Surrogate-model predictions

{"formula": "zinc-blende ZnS", "case": "Se on the S sublattice immediately neighbouring one Ta atom in place of a host Zn atom", "xc": "estimated HSE06", "binding energy (positive if they attract) (Se_S(0) + Ta_Zn(-1) → Se_S–Ta_Zn(-1)) [eV]": 0.25}
{"formula": "3C-SiC", "sg": "F-43m", "case": "Mg_Si-Zn_C complex", "xc": "ML-HSE06", "binding energy (positive if they attract) (between neutral defects) [eV]": 2.49}
{"formula": "2H-MoS2", "sg": "P63/mmc", "case": "Cl on S's site next to interstitial S", "xc": "ML-estimated HSE06", "charge-neutral pair binding energy [eV]": 0.59}
{"formula": "wurtzite GaN", "case": "nearest-neighbor pair of zinc on the gallium site and substitutional lanthanum on the gallium sublattice", "xc": "ML-HSE06", "binding energy (positive if they attract) (Fermi level at the conduction band's bottom) [eV]": 0.1}
{"formula": "zinc-blende SiGe", "sg": "F-43m", "case": "Y_Ge-Cr_i pair, an ordered alloy", "xc": "ML-HSE06", "complex binding energy with E_F at the valence band's top [eV]": 0.9}
{"formula": "rutile TiO2", "case": "1NN complex of an interstitial C atom with Ta substituting for Ti", "xc": "estimated HSE06", "binding energy of the +1 complex [eV]": 0.17}
{"formula": "cubic BN", "case": "B vacancy directly beside one Ge atom in place of a host B atom", "xc": "surrogate HSE06", "complex binding energy for total charge -2 [eV]": 2.79}
{"formula": "diamond cubic Si", "case": "Cd on Si's site next to interstitial Ni", "xc": "ML-predicted HSE06", "binding energy in the neutral charge state [eV]": 0.95}
{"formula": "ferroelectric orthorhombic HfO2", "case": "B_Hf-F_O pair", "xc": "ML-estimated HSE06", "equilibrium binding energy at the conduction band's bottom [eV]": 1.1}
{"formula": "rhombohedral LaAlO3", "sg": "R-3c", "case": "Br on O's site next to a vacancy of Al", "xc": "estimated HSE06", "binding energy of the 0 complex [eV]": 2.85}
{"formula": "diamond-cubic Ge", "sg": "Fd-3m", "case": "In_Ge-O_Ge complex", "xc": "ML-HSE06", "reaction energy gain for In_Ge(-1) + O_Ge(+1) → In_Ge–O_Ge(0) [eV]": 1.41}
{"formula": "CaF2", "sg": "Fm-3m", "case": "complex of hafnium replacing a calcium atom and substitutional zirconium on the calcium sublattice", "xc": "ML-predicted HSE06", "binding energy (positive if they attract) (Hf_Ca(+1) + Zr_Ca(0) → Hf_Ca–Zr_Ca(+1)) [eV]": 0.7}
{"formula": "α-quartz SiO2", "case": "one N atom in place of a host O atom immediately neighbouring one Se atom in place of a host O atom", "xc": "estimated HSE06", "neutral-state association energy [eV]": 0.36}
{"formula": "litharge-type SnO", "case": "single Cd atom replacing Sn and a single N interstitial on neighbouring sites", "xc": "ML-estimated HSE06", "binding energy with the Fermi level at the valence band's top [eV]": 0.4}
{"formula": "bixbyite In2O3", "sg": "Ia-3", "case": "extra Co atom between lattice sites adjacent to an interstitial Be atom", "xc": "surrogate HSE06", "binding energy (positive if they attract) (Be_i(+2) + Co_i(+1) → Be_i–Co_i(+3)) [eV]": -0.59}
{"formula": "corundum (Al2O3)", "case": "B substituting for Al in the first coordination shell of a single Li atom replacing Al", "xc": "surrogate HSE06", "fixed-charge binding energy for B_Al(0) + Li_Al(-1) → B_Al–Li_Al(-1) [eV]": 0.87}
{"formula": "quartz-type GeO2", "case": "Fe interstitial with an interstitial H atom as its nearest neighbour", "xc": "ML-predicted HSE06", "binding energy of the pair in charge state 0 [eV]": 1.12}
{"formula": "CuAu-type InGaAs2", "case": "niobium at a gallium site next to titanium in place of one gallium atom, an ordered alloy", "xc": "ML-HSE06", "fixed-charge binding energy for Nb_Ga(+2) + Ti_Ga(+1) → Nb_Ga–Ti_Ga(+3) [eV]": -0.48}
{"formula": "wurtzite AlN", "sg": "P63mc", "case": "S substituting for N next to Sn at an Al site", "xc": "surrogate HSE06", "binding energy associated with S_N(+1) + Sn_Al(+1) → S_N–Sn_Al(+2) [eV]": -0.8}
{"formula": "bulk 2H-WSe2", "case": "Mg-on-W substitution adjacent to the Mg-on-W substitution", "xc": "ML-HSE06", "binding energy (Fermi level at the valence band's top) [eV]": 1.59}
{"formula": "zinc-blende GaAs", "case": "Li_Ga-V_Ga complex", "xc": "ML-predicted HSE06", "binding energy with the Fermi level at mid-gap [eV]": -0.12}
{"formula": "hexagonal La2O3", "case": "nearest-neighbour pair of substitutional P on the O site and Ga at a site normally held by O", "xc": "ML-predicted HSE06", "binding energy of the complex formed via Ga_O(+3) + P_O(-1) → Ga_O–P_O(+2) [eV]": 2.07}
{"formula": "cubic diamond (carbon)", "case": "vanadium interstitial defect next to a H interstitial defect", "xc": "ML-predicted DFT-HSE06", "pairing energy for H_{i}^{0} + vanadium_{i}^{+} → (H_{i}–vanadium_{i})^{+} (energy released on pairing) [eV]": 2.91}
{"formula": "zinc-blende InP", "case": "Mn atom at an interstitial site beside N in place of one P atom", "xc": "ML-predicted HSE06", "pair binding energy for a Fermi level at the valence band's top [eV]": 0.24}
{"formula": "ZrSiO4", "sg": "I41/amd", "case": "interstitial H adjacent to substitutional Be on the Si site", "xc": "ML-predicted HSE06", "binding energy for Be_Si(-2) + H_i(-1) → Be_Si–H_i(-3) [eV]": -0.68}
{"formula": "InGaZnO4", "sg": "P2/m", "case": "Fe-on-Ga substitution with one Sn atom in place of a host Zn atom as its nearest neighbour, an ordered alloy", "xc": "ML-HSE06", "E_B (neutral) [eV]": 1.04}
{"formula": "monoclinic ZrO2", "case": "nearest-neighbour pair of the Zr monovacancy and Be at a site normally held by Zr", "xc": "estimated HSE06", "energy released by the reaction Be_Zr(-2) + v_Zr(-2) → Be_Zr–v_Zr(-4) [eV]": 0.59}
{"formula": "HfZrO4", "sg": "Pc", "case": "single Cr interstitial and a single Ta atom replacing Hf side by side, an ordered alloy", "xc": "surrogate HSE06", "complex binding energy, Ta_Hf(+1) + Cr_i(+1) → Ta_Hf–Cr_i(+2) [eV]": 0.1}
{"formula": "ZnTe", "sg": "F-43m", "case": "Mg at a site normally held by Zn immediately neighbouring the P_Zn substitutional defect", "xc": "estimated HSE06", "E_B (neutral) [eV]": 0.22}
{"formula": "bixbyite Y2O3", "case": "Zn substituting for Y next to the W-on-Y substitution", "xc": "ML-predicted HSE06", "energy released by the reaction W_Y(+1) + Zn_Y(-1) → W_Y–Zn_Y(0) [eV]": 0.65}
{"formula": "β-Ga2O3", "case": "arsenic on the gallium site next to a gallium interstitial", "xc": "ML-HSE06", "pair binding energy at total charge +3 [eV]": 0.92}
{"formula": "bixbyite Sc2O3", "case": "B_Sc-N_O pair", "xc": "ML-predicted HSE06", "pair binding energy at total charge +1 [eV]": 1.49}